None of the values below was calculated or measured; each is a machine-learned estimate of what the named method would yield. Some random noise has been added.

Result for the Pt(001)/O-terminated delafossite-type PdCoO2(0001) junction incorporating a sheet density of 1.2e15 S atoms per cm² (remark: this method has passed no lab check, and failed one on pairs that react), ML-predicted r2SCAN+rVV10 level, relaxed separation work (lower of the values for leaving the impurity on the film or on the substrate): 0.5 J m-2.
The ML-predicted HSE06 number for the interstitial-to-cluster binding energy of the complex formed when one Co atom in an interstitial position joins the dopant-decorated vacancy SV in diamond cubic Si (Fd-3m) (remark: all defects neutral) is 3.8 eV.
The ML-predicted r2SCAN number for the relaxed work of separation of the Pb(111)/Zr-terminated 211 MAX-type Zr2SnC(0001) stack with Zr at an areal density of 5.8 nm^-2 between the layers (remark: not checked against measurements) is about 2.2 J m-2.
ML-predicted r2SCAN | the W interstitial in the interfacial region of CoSi/Si(110) (remark: an idealized interface) | segregation energy per dopant atom | -3.5 eV
In this work, the solute segregation energy (energy with the dopant at its preferred interface site less that with it in the semiconductor) for the Be-on-Si substitution at the interface of Si(001) with an overlayer of ScB2 (remark: an idealized interface) at the ML-predicted r2SCAN level is -1.9 eV.
For the complex formed by a niobium substitutional and a molybdenum substitutional in diamond cubic Si (Fd-3m), the ML-predicted HSE06 pair binding energy (neutral pair from neutral constituents, positive = bound) is 2.73 eV.
For a single Zr interstitial bound to a complex of one vacancy and three N on adjoining lattice sites in diamond cubic silicon (Fd3̄m, No. 227), the sequential binding energy (energy with which the preformed neutral cluster holds one further neutral interstitial) at the ML-predicted HSE06 level of theory is about 3.1 eV.
For Co(0001) on X2 oxyorthosilicate-type Y2SiO5(-111) with H impurities at 2.6e14 cm⁻² between them (remark: not checked against measurements), we find the ML-predicted r2SCAN relaxed work of separation (impurity left on the energetically preferred surface) to be 1.2 J m-2.
The neutral-interstitial binding energy obtained with ML-predicted HSE06 for one Mo atom in an interstitial position trapped by a vacancy with four Sn on neighbouring lattice sites in diamond-cubic Ge (Fd-3m) is 1.99 eV.
Checked the ML-predicted HSE06 interstitial binding energy (relative to the existing neutral cluster and a distant neutral interstitial, positive if bound) for a complex of one vacancy and two Mg on adjoining lattice sites in elemental silicon-I with the vanadium interstitial attached and got 2.3 eV.
Here the Eb (isolated defects minus complex) for neutral defects for Ni_Si–Mo_Si in elemental silicon-I is given by ML-predicted HSE06 as about 0.63 eV.
The ML-predicted r2SCAN data give the interface segregation energy (referenced to the dopant inside the semiconductor, negative if the best interface site attracts it) for interstitial Mn at the Ge(111) face beneath a layer of TiSi (remark: an idealized interface) as -2.9 eV.
In ML-predicted r2SCAN, the relaxed adhesion energy (work per area to split the interface, minimized over which surface keeps the impurity) associated with a film of Pt(111) on rutile-type RuO2(100) with Al at a coverage of 0.80 ML at the interface (remark: not checked against measurements) is 3.3 J m-2.
Going by ML-predicted HSE06, the capture energy (drop in energy on adding one neutral interstitial to the neutral cluster) for a vacancy with three Sn on neighbouring lattice sites in diamond-cubic germanium after capturing Ta at an interstitial site should be 2.66 eV.
Here the relaxed separation work for the In(101)/TaN(10-10) (tungsten carbide type) junction incorporating 0.83 ML of F (remark: not checked against measurements) is given by ML-predicted r2SCAN as about 0.5 J m-2.
Density functional theory with ML-predicted r2SCAN+rVV10 puts the work of separation after relaxation for fluorite-type CoSi2(110) coated with Sn(100), with 10.0 atoms/nm² of O at the boundary (remark: this method has passed no lab check, and failed one on pairs that react) at 0.7 J m-2.
